Estimates for ideal, clean interfaces

ML-predicted r²SCAN+rVV10 gives bcc Na(100)/hexagonal Co(10-11) a work of interfacial separation of 1.5 J m⁻².
ML-predicted r²SCAN+rVV10 predicts that A15 Nb3Au(110)/orthorhombic ZnGeN2(010) (remark: this method failed a lab check: work of separation) has a work of interfacial separation of 3.6 J m⁻².
ML-predicted r²SCAN+rVV10 predicts that Pm-3m ThTe(110) on Fm-3m ZrN(100) has a work of interfacial separation of 1.4 J m⁻².
ML-predicted r²SCAN+rVV10 gives orthorhombic VB(010)/chalcopyrite AgAlTe2(103) (remark: this method failed a lab check: work of separation) a work of interfacial separation of 2.2 J m⁻².
ML-predicted r²SCAN+rVV10 gives hexagonal LaGa2(0001)/tetragonal AuI(001) (remark: this method failed a lab check: work of separation) a work of interfacial separation of 2.3 J m⁻².
ML-predicted r²SCAN+rVV10 gives I41/amd Sn(100) on I4/mcm Co2B(101) a work of interfacial separation of 2.7 J m⁻².
ML-predicted r²SCAN+rVV10 gives hexagonal YGa2(10-11)/tetragonal Sn(110) a work of interfacial separation of 1.5 J m⁻².
ML-predicted r²SCAN+rVV10 predicts that D03 LaMg3(100)/cubic GaP(110) (remark: this method failed a lab check: work of separation) has a work of interfacial separation of 1.8 J m⁻².
ML-predicted r²SCAN+rVV10 gives α-Al(111)/hexagonal Dy(0001) a work of interfacial separation of 2.5 J m⁻².
ML-predicted r²SCAN+rVV10 gives hexagonal Nb2GaC(0001)/trigonal CaMg2As2(0001) (remark: this method failed a lab check: work of separation) a work of interfacial separation of 1.8 J m⁻².
ML-predicted r²SCAN+rVV10 gives rhombohedral PdCoO2(0001)/rhombohedral KYS2(0001) (remark: this method failed a lab check: work of separation) a work of interfacial separation of 1.1 J m⁻².
ML-predicted r²SCAN+rVV10 predicts that Au(001) on top of PdSi(111) (remark: this method has passed no lab check, and failed one on pairs that react) has a work of separation (WoS) of 2.4 J m⁻².
ML-predicted r²SCAN+rVV10 predicts that Fe(110) on top of Y-terminated YB2(11−21) (remark: this method has passed no lab check, and failed one on pairs that react) has a work of separation (WoS) of 2.9 J m⁻².
ML-predicted r²SCAN+rVV10 predicts that cubic ThN(100)/hexagonal NbN(10-10) has a work of interfacial separation of 2.7 J m⁻².
ML-predicted r²SCAN+rVV10 predicts that Be(0001) on top of TaB(101) (remark: this method has passed no lab check, and failed one on pairs that react) has a work of separation (WoS) of 3.3 J m⁻².
ML-predicted r²SCAN+rVV10 gives tetragonal AlInAs2(100) [zincblende (110)]/rhombohedral Ba2NF(10-14) a work of interfacial separation of 0.9 J m⁻².